# Properties predicted by machine learning for known or invented materials (not simulated directly)

amorphous silicon strontium oxynitride (Si0.53Sr0.47O1.02N0.34)
functional: ML-HSE06 hybrid DFT
remark: a learned potential made the glass
estimated band gap (tail states included): 3.98 eV